# Approximate values from a learned model for materials that may not exist (not simulated directly)

* Al₁₃Os₄ [C2/m, no. 12]: ML-r2SCAN meta-GGA bulk modulus 156 GPa
* Sn₁₃Ni₄Y₂Ca₇Ge [P4/m, no. 83]: ML-r2SCAN meta-GGA formation energy -0.58 eV per atom
* monolayer α-In2Se3 (octahedral In down) on Ag(110): ML-r2SCAN+rVV10 unrelaxed work of separation 0.91 J/m²
* Na5CuMn3Si3O12 [Pc], (010) surface: an ML model of the study of adsorption in HSE06+D4 (starting from r2SCAN's structures) adsorption energy of CO by HSE06+D4 -0.79 eV
* Fm-3m Li₂Te (110) deposited on Fm-3m GeTe (110): ML-r2SCAN+rVV10 with HSE06 band edges valence offset (film less substrate) -1.33 eV
* Ac₆GeBi₄Se₁₇ [Cmcm, no. 63], (041) face: ML-r2SCAN+rVV10 surface energy 0.59 J/m²
* RbI₂F [P4/mmm, no. 123]: ML-r2SCAN+rVV10 (remark: without LO-TO splitting) highest zone-center phonon frequency 235 cm⁻¹
* IrPdCaO₆ [P-31c, no. 163]: ML-r2SCAN meta-GGA predicted band gap 0.70 eV